Learned estimates of DFT results for materials that may not exist (not simulated directly):

an ML model of a dielectric-dependent hybrid + spin-orbit coupling run on interface of SrTiO3 with La0.5Bi0.5YO3, strained to BaHf0.25Sn0.75O3 (001) (remark: this method failed a lab check) finished: hole barrier from the first layer into the second = -0.52 eV
ML-r²SCAN run on (100)-oriented Ba2Rh2Zn surface in #15 finished: surface energy = 0.61 J/m2
ML-r²SCAN run on Mn2Ag2O2TePa in #99 (remark: without LO-TO splitting) finished: top optical phonon = 437 cm-1
ML-r2SCAN+rVV10 run on CdEr2Te4 in #10 finished: energy of formation = -1.27 eV/atom
ML-r2SCAN with HSE06 band edges run on Y2TiO5 in #62, N_O defect, in the growth that favours it most (remark: further charges may be stable) finished: formation energy with Fermi level in mid gap = 1.57 eV
ML-r2SCAN+rVV10 run on SnHgSe2 in #11 finished: bulk modulus = 27.0 GPa
ML-HSE06 run on amorphous S56Sr44 oxynitride with 12% N (remark: a learned potential made the glass) finished: estimated gap with tail states = 4.66 eV
ML-r²SCAN run on Pb3Ni2TeO9 in #8 finished: mean electron mass = 0.86 m_e
ML-HSE06 run on Pd2SiS4 in #129, N_S defect (remark: further charges may be stable) finished: transition level above valence band (0/-1) = 0.86 eV
ML-r2SCAN+rVV10 run on NaTh2Ga2Ge2N2 in P-3m1, (0001) surface finished: work function = 2.48 eV
an ML model of a dielectric-dependent hybrid + spin-orbit coupling run on interface of KTa0.75Sb0.25O3 with SrSnO3, strained to PbZr0.25Ti0.75S3 (001) (remark: this method failed a lab check) finished: hole barrier from the first layer into the second = 0.13 eV
ML-r²SCAN run on (102)-oriented Sr2CaTi3O9 surface in #123 finished: ionization energy = 6.25 eV
ML-r²SCAN run on warwickite-type MgGaBO4 finished: mean electron mass = 0.43 m_e
ML-r²SCAN run on (2-1-13)-oriented Zr3Zn24Sn3Rh7 surface in #146 finished: surface energy = 1.35 J/m2
ML-r²SCAN run on ordered Cs0.5Li0.5YO2 in #186 finished: bulk modulus = 92 GPa
ML-r2SCAN+rVV10 with HSE06 band edges run on Cmc21 WP2(010) on Immm Na2PtO2(011) (remark: this method failed a lab check) finished: electron barrier = 2.41 eV
ML-r²SCAN run on Hf3Ta on amorphous Al2O3 (remark: a learned potential made the glass) finished: unrelaxed work of separation = 3.98 J/m²
ML-r2SCAN+rVV10 run on Cd2Be2TeSe3 in P-1 finished: mean lattice thermal conductivity with one isotope of each element at 300 K by the Boltzmann equation in r2SCAN = 5.5 W/(m K)
ML-HSE06 run on cubic hafnium tungstate, Cl_O defect (remark: further charges may be stable) finished: transition level above valence band (+1/0) = 3.87 eV
ML-r²SCAN run on Pd3Sn contact to InGaP2(001) finished: interface energy = 0.45 J/m²
ML-r2SCAN+rVV10 run on Si12H17NO3Se in #2 finished: mean electron mass = 2.71 m_e
ML-r²SCAN run on Sr2Pd2Bi in #186 finished: shear modulus = 20.2 GPa
ML-r²SCAN run on PtCu in #194, neutral V_Pt defect, Pt-rich finished: defect formation energy = 1.44 eV
ML-r²SCAN run on Ag host with Sr solute at T = 450 K finished: free energy of segregation to grain boundaries = -0.97 eV